Task: estimate the ML-r2SCAN result for orthorhombic Cd3As6Pd6Rh (No. 63).
Answer: maximum ρλ over the transport axes 27.2 ×10⁻¹⁶ Ω m²

Q: What does ML-r2SCAN give for skutterudite iridium triarsenide?
A: The hole polaron binding energy is 2.24 meV.

Q: What does ML-r2SCAN give for CaBeAsH (P3m1)?
A: The predicted minimum direct band gap is 2.67 eV.

Q: What does ML-r2SCAN shifted to the HSE06 gap give for Cs2Ca3CuSb3Se3S6 (P21)?
A: The energy at which direct absorption first reaches 1 per micrometre is 2.20 eV.

Q: What does ML-r2SCAN give for a (215)-oriented tetragonal BaSr3Ti4O12 surface (No. 123) (from the bulk band edges)?
A: The E_vac − E_CBM is 3.67 eV.

Task: estimate the ML-r2SCAN result for cubic MgNiAgSc (No. 216).
Answer: θ_Debye 323 K

Task: estimate the ML-r2SCAN+U result for Sc2Sn2O7 (C2/m).
Answer: phonon band centre 366 cm-1

Task: estimate the ML-r2SCAN result for tetragonal Sc4Cu15Bi4Pt5 (No. 123).
Answer: longitudinal sound velocity 3.83 km/s